formula, space group, system, method, electron affinity [eV]
Ga2Se3, R-3c, "(01-12) surface, from the bulk band edges", ML-HSE, 5.29